Estimated by a model fitted to DFT

film of cubic RbI(110) on cubic KBr(110) by ML-estimated r2SCAN+rVV10 => work of separation per unit area 0.22 J/m^2
film of cubic RbCl(100) on cubic ScN(100) by ML-estimated r2SCAN+rVV10 => work of separation per unit area 0.37 J/m^2
film of trigonal Ta2C(01-11) on tetragonal LaCuOSe(100) by ML-estimated r2SCAN+rVV10 (remark: this method failed a lab check: work of separation) => work of separation per unit area 1.65 J/m^2
film of rhombohedral LaSb5O12(10-14) on tetragonal CuBSe2(110) by ML-estimated r2SCAN+rVV10 => work of separation per unit area 0.86 J/m^2
P63/mmc Pt2Si3(0001) on P63/mmc Co(0001) by ML-estimated r2SCAN+rVV10 => work of separation per unit area 3.77 J/m^2
Sr(001) coating on YSi(111) by ML-estimated r2SCAN+rVV10 (remark: this method has passed no lab check, and failed one on pairs that react) => interface separation energy 1.08 J/m^2
film of cubic ScAl3(100) on cubic SrS(100) by ML-estimated r2SCAN+rVV10 (remark: this method failed a lab check: work of separation) => work of separation per unit area 1.22 J/m^2
film of hexagonal LiPd(10-10) on hexagonal ScB2(10-11) by ML-estimated r2SCAN+rVV10 => work of separation per unit area 2.91 J/m^2
film of tetragonal Hf3Te2(001) on CsCl-type HoHg(111) by ML-estimated r2SCAN+rVV10 => work of separation per unit area 1.25 J/m^2
film of fcc Au(100) on rhombohedral B(11-20) by ML-estimated r2SCAN+rVV10 (remark: this method failed a lab check: work of separation) => work of separation per unit area 2.59 J/m^2
film of cubic V3Si(100) on bcc Nb(100) by ML-estimated r2SCAN+rVV10 => work of separation per unit area 4.66 J/m^2
film of fcc Au(111) on TiSi2(001) [Cmcm] by ML-estimated r2SCAN+rVV10 => work of separation per unit area 2.36 J/m^2
film of C15 MgCu2(100) on cubic Nb3Ge(100) by ML-estimated r2SCAN+rVV10 => work of separation per unit area 3.54 J/m^2
film of L12 NbRh3(100) on marcasite-type NiSb2(010) by ML-estimated r2SCAN+rVV10 => work of separation per unit area 3.18 J/m^2
film of trigonal Ag2F(10-10) on B2 YAg(110) by ML-estimated r2SCAN+rVV10 => work of separation per unit area 3.24 J/m^2
film of orthorhombic Sr2Ge(001) on tetragonal La2O2Te(102) by ML-estimated r2SCAN+rVV10 => work of separation per unit area 0.73 J/m^2